Machine-learning estimates, not calculations

L12 NbIr3(110) on bcc Ta(110)
functional: ML-estimated r2SCAN+rVV10
ideal work of separation (W_sep): 6.06 J/m^2

CaCu5-type YCo5(11-21) on rhombohedral KErTe2(10-14)
functional: ML-estimated r2SCAN+rVV10
remark: this method failed a lab check: work of separation
ideal work of separation (W_sep): 1.71 J/m^2

tetragonal ZnF2(110) on trigonal MgCl2(0001)
functional: ML-estimated r2SCAN+rVV10
ideal work of separation (W_sep): 0.21 J/m^2

kesterite Cu2ZnGeTe4(001) on SnSe(010) (Cmcm)
functional: ML-estimated r2SCAN+rVV10
ideal work of separation (W_sep): 0.59 J/m^2

La(001) deposited on ZrSiO4(101)
functional: ML-estimated r2SCAN+rVV10
remark: this method failed a lab check: a work of adhesion's change between two substrates
separation work: 1.88 J/m^2

P-6m2 WN(10-10) on P-3m1 Nd2O2Se(01-11)
functional: ML-estimated r2SCAN+rVV10
remark: this method failed a lab check: work of separation
ideal work of separation (W_sep): 0.84 J/m^2

body-centered tetragonal In(101) on cubic ZrB12(111)
functional: ML-estimated r2SCAN+rVV10
ideal work of separation (W_sep): 1.98 J/m^2

tetragonal AgInS2(101) on half-Heusler LiAlGe(110)
functional: ML-estimated r2SCAN+rVV10
ideal work of separation (W_sep): 1.22 J/m^2

hexagonal WN(10-10) on cubic GeTe(110)
functional: ML-estimated r2SCAN+rVV10
remark: this method failed a lab check: work of separation
ideal work of separation (W_sep): 0.6 J/m^2

tetragonal Sn(100) on hexagonal TaB2(10-11)
functional: ML-estimated r2SCAN+rVV10
ideal work of separation (W_sep): 1.5 J/m^2

R-3m Bi2Te2Se(0001) on Fd-3m C(110)
functional: ML-estimated r2SCAN+rVV10
ideal work of separation (W_sep): 0.94 J/m^2

hexagonal C(0001) on hexagonal Zr5Al3C(0001)
functional: ML-estimated r2SCAN+rVV10
ideal work of separation (W_sep): 1.09 J/m^2